Compound, Functional, Remark, Result
Zr0.7Nb0.3O1.31N0.56/GaAs stack, ML-r²SCAN with hybrid band edges, a learned potential made the glass; this method failed a lab check, electron barrier height 0.48 eV
amorphous Si92Sc8 oxynitride with 24% N, an ML model of a learned potential, -, mass density 2.55 g/cm³